Compound & Symmetry & Functional & Mean longitudinal polar phonon [meV] \\
\hline
Cs$_{3}$KAu$_{2}$Sb$_{2}$ & Pm & ML-r2SCAN+rVV10 and r2SCAN & 12.0 \\
Ca$_{3}$ScAlSb$_{4}$ & C2 & ML-r2SCAN & 22.9 \\
InAg5F8 & I-4m2 & ML-r2SCAN & 29.8 \\
Dy$_{2}$Se$_{2}$Te & I4/mmm & ML-r2SCAN & 19.5 \\
NiGeSe$_{3}$ & C2/m & ML-r2SCAN+rVV10 and r2SCAN & 28.8 \\
BaSe2 & P63/mmc & ML-r2SCAN+rVV10 and r2SCAN & 15.8 \\
SrHfB2PtO8 & R-3m & ML-r2SCAN & 51.7 \\
Li$_{3}$AuO$_{2}$ & P4$_{2}$/mnm & ML-r2SCAN & 54.2 \\
Sr$_{3}$Sb$_{6}$Mn$_{4}$O$_{26}$ & P$\bar{6}$2m & ML-r2SCAN & 51.6 \\
Bi$_{3}$CoO$_{7}$ & Ama2 & ML-r2SCAN+U & 46.3 \\
La$_{2}$Sn$_{2}$O$_{7}$ pyrochlore & - & ML-r2SCAN & 61.4 \\
ordered Ba$_{0.75}$Ca$_{0.25}$F$_{2}$ & I4/mmm & ML-r2SCAN & 43.8 \\
Al$_{4}$Tl$_{3}$GaSe$_{4}$S$_{8}$ & P4/mmm & ML-r2SCAN+rVV10 and r2SCAN & 17.6 \\
Tl$_{4}$ZnCdAg$_{4}$S$_{10}$ & P$\bar{1}$ & ML-r2SCAN & 21.7 \\
LiBiZrTe4 & Imma & ML-r2SCAN & 18.7 \\
NaCa$_{2}$Zn$_{4}$IF$_{18}$ & P4$_{2}$/mnm & ML-r2SCAN & 47.5 \\
BaZn$_{2}$O$_{3}$ & Immm & ML-r2SCAN & 54.9 \\
Ba$_{6}$GaSb$_{5}$ & P6$_{3}$/mcm & ML-r2SCAN & 14.5 \\
Ra$_{16}$Ca$_{3}$MgO$_{20}$ & P$\bar{3}$1c & ML-r2SCAN & 45.8 \\
CaLaAsS & R3m & ML-r2SCAN+rVV10 and r2SCAN & 31.8 \\
K$_{3}$RuH$_{7}$ & P4$_{2}$/mnm & ML-r2SCAN & 34.6 \\
Sr$_{16}$In$_{4}$Ge$_{3}$P$_{18}$ & C2 & ML-r2SCAN & 28.2 \\
Ba$_{3}$RaSr$_{8}$Sn$_{4}$O$_{20}$ & Cmc2$_{1}$ & ML-r2SCAN & 47.5 \\
cesium hydrogen sulfate & P2$_{1}$/m, #11 & ML-r2SCAN & 31.8 \\
ZnAs$_{2}$ & I4$_{1}$22 & ML-r2SCAN+rVV10 and r2SCAN & 19.9 \\
pyrite-type OsSe$_{2}$ & - & ML-r2SCAN & 33.1 \\
K2YAgTe2P2O14 & P4/m & ML-r2SCAN & 46.7 \\
CaBiO$_{2}$I & C2/m & ML-r2SCAN & 36.3 \\
MgY2O4 & Imma & ML-r2SCAN & 70.8 \\
EuHfS$_{3}$ & P1 & ML-r2SCAN & 29.7 \\
Ba$_{3}$PdGa$_{10}$O$_{20}$ & C2/m & ML-r2SCAN & 47.0 \\
Mg$_{5}$B$_{4}$TeO$_{14}$ & P6$_{3}$ & ML-r2SCAN & 83.4 \\